1. KMnAsCl$_6$ (P312): ML-r2SCAN+U+rVV10 mean electron mass 2.15 electron masses
2. NbMoB (Pmma), Nb and Mo on each other's sites, charge: 0: ML-r²SCAN energy to exchange two nearby atoms 0.31 eV
3. Mg5Hf3N2 (R32): ML-r²SCAN shear modulus 46.9 GPa
4. Ba$_2$PtZn$_3$Ge$_4$ (P$\bar{4}$m2): ML-r²SCAN predicted band gap 0.00 eV
5. Sr$_4$TiO$_6$ (R$\bar{3}$c), (11$\bar{2}$0) face: ML-r²SCAN surface energy 0.81 J/m²
6. Ni$_3$GeSb (Pnma): ML-r²SCAN energy of formation -0.20 eV per atom
7. BiBa$_4$Al$_7$O$_{16}$ (P2/m): ML-r2SCAN+U predicted band gap 3.78 eV
8. Li$_2$HgGeTe$_3$S (Pnn2): ML-r2SCAN and r2SCAN+rVV10 electronic permittivity 7.42
9. BaBi3Pd (P3121): ML-r2SCAN+rVV10 shear modulus 12.9 GPa
10. V$_3$Sn (Pm$\bar{3}$n), paired V-on-Sn and Sn-on-V antisites, charge: 0: ML-r²SCAN energy to exchange two nearby atoms 1.72 eV
11. single-layer WS$_2$ supported on CoSi$_2$(111): ML-r2SCAN+rVV10 unrelaxed work of separation 0.36 J/m²
12. amorphous germanium-tellurium-selenium (36 at.% Ge, 58 at.% Te and 6 at.% Se): ML-HSE (remark: a learned potential made the glass) predicted gap without tail states 1.26 eV